Pa2SbCl2 in Amm2, orthorhombic / ML-DFT-r2SCAN / elastic modulus: 74 GPa
ordered Ta0.375Nb2.625Zn2Ag in P-4m2, tetragonal / ML-DFT-r2SCAN / Im ε_inter at ħω = 1.5 eV: 34.6